Estimates only: a machine-learned model predicted what each named method would give, and no value below is a calculation or measurement. Some random noise has been added.

The work of separation after relaxation obtained with estimated r²SCAN for the Au(001)-on-rhombohedral MoB2-type MoB2(10-14) interface carrying 7.1 atoms of B per square nanometre (remark: not checked against measurements) is 1.74 J m⁻².
For Ti5Si3 on Ge(110) with C at a site normally held by Ge at the interface (remark: an idealized interface), we find the estimated r²SCAN segregation energy per dopant atom to be -2.1 eV.
The work of separation obtained with estimated r²SCAN for Li(110) bonded to Si3N4(0001) (α-silicon nitride type) with a sheet density of 8.7e14 Cl atoms per cm² in between (remark: not checked against measurements) is 1.6 J m⁻².
In the case of the Pt(001)-on-delafossite-type PdCoO2(01-12) interface carrying 1.2e15 atoms/cm² of C (remark: not checked against measurements), the work of separation after relaxation from estimated r²SCAN is about 1.5 J m⁻².
Our estimated HSE estimate of the binding energy (neutral defects, energy cost of separating the pair) for a complex of an interstitial Co atom and a substitutional Sb impurity at the Ge site in zinc-blende Si0.5Ge0.5 (modeled as an ordered alloy) is about 0.14 eV.
For Re on Ge's site next to interstitial S in zinc-blende SiGe (F-43m, an ordered alloy), the binding energy of the complex (positive means attraction) for neutral defects at the estimated HSE level of theory is 0.9 eV.
For an interface holding Si at a dose of 7.0e14 cm^-2 between Cu(001) and Al2O3(11-20) (corundum type) (remark: not checked against measurements), the work of adhesion (energy per area to part the interface into relaxed surfaces, leaving the impurity where the energy is lower) expected from estimated r²SCAN is 0.8 J m⁻².
Modelling Zr at an interstitial site added to a vacant site bordered by three Si in substitutional positions in germanium (remark: all defects neutral) with estimated HSE, one finds that the binding energy of the added interstitial is 3.3 eV.
For the interfacial work of separation (both surfaces relaxed, impurity retained by the one that binds it more strongly) of Cu(001) deposited over 1/2 ML of Cl on pseudobrookite-type Ta3N5(110) (remark: this method failed its lab check), estimated r2SCAN+rVV10 yields 0.6 J m⁻².
With the estimated HSE functional, the binding energy of the complex for neutral defects (positive if bound) for the As-Au pair (As_{Ge}–Auᵢ) in zinc-blende Si₀.₅Ge₀.₅ (alloy in an ordered configuration) works out to 0.78 eV.
Property: impurity-modified work of separation; system: a film of Au(001) on rock salt-type MgO(001) with C at 8.8 atoms per nm² at the interface (remark: not checked against measurements); estimated r²SCAN value: about 0.0 J m⁻².
System: the interface between Pd(001) and O-terminated delafossite-type PtCoO2(0001) containing H at a coverage of 0.18 ML (remark: not checked against measurements); functional: estimated r²SCAN; interfacial work of separation: 1.1 J m⁻².
Modelling TiN(001)/TaN(110) (rock salt type) with C impurities at 1.4e15 cm⁻² between film and substrate (remark: not checked against measurements) with estimated r²SCAN, one finds that the film-substrate work of separation (including relaxation, with the impurity remaining on the surface where it is more stable) is 1.2 J m⁻².
In this work, the binding energy (positive if they attract) (between neutral defects) for the (Co_{Y} + S_{O}) complex in cubic Y2O3 at the estimated HSE level is about 1.4 eV.
The short answer is that the estimated HSE binding energy (positive if they attract) (between neutral defects) for the (Li_Si–Li_Si) defect complex in diamond cubic Si is 2.25 eV.
In this work, the relaxed separation energy per unit area for Ca(001) on aluminium diboride-type ScB2(10-11) with 2.4e14 B atoms per square centimetre trapped beneath the film (remark: this method has passed no lab check, and failed one on pairs that react) at the estimated r2SCAN+rVV10 level is about 1.7 J m⁻².
